Estimates, from a fitted model

For each compound: ML-estimated energy gap [eV]; ML-estimated ε_∞; ML-estimated thermal conductivity [W/(cm K)]; ML-estimated Debye temperature θ_D [K]
Pr0.9Nd0.1GaO3 = 4.57 4.27 0.0422 500
Cs1.88K0.12HfCl6 = 5.50 2.78 0.0070 147
Zr0.5Ge0.5Te2O6 = 4.29 4.18 0.0157 298
Na0.06K1.94BaP2S6 = 3.96 3.97 0.0089 205
Rb2CdGeS4 = 3.19 4.12 0.0091 195
WSe1.38S0.62 = 1.73 12.1 0.275 245
GaSb3Br2O6 = 3.13 4.31 0.0153 236
Bi4As2S11 = 1.34 10.6 0.0084 193
Pnma CdCs3Cl5 = 5.34 2.61 0.0055 133
Cd0.4925Mg0.0205Fe2.462O4 = 1.96 5.4 0.063 497
Ge0.68Eu0.32S = 1.57 8.5 0.0126 266
VCsF2O2 = 3.03 2.90 0.0098 217
BaFeAsSe4 = 1.09 7.6 0.0091 180
Fd-3m Zn0.4Mg0.6Ga2O4 = 4.89 3.42 0.082 594
AgAl0.36In0.64Se2 = 1.71 6.5 0.0053 181
Cs2AgBiBr3.2I2.8 = 2.08 5.1 0.00302 126
Li0.8Tl0.2MnTiO4 = 1.88 4.88 0.0222 520
AuCd2VO6 = 2.38 4.72 0.0202 291
Al0.4In0.6As = 1.32 9.9 0.059 283
NiGeS = 0.47 24.0 0.056 428
Na2TeI6 = 1.60 5.5 0.00491 121
C2/m Rb2Gd4Cu4S7.65Se1.35 = 1.86 6.5 0.0101 250
Ge0.02Pb0.98Se = 0.23 23.1 0.0157 165
Cs3Sb1.71Bi0.29Cl9 = 2.86 3.64 0.00337 150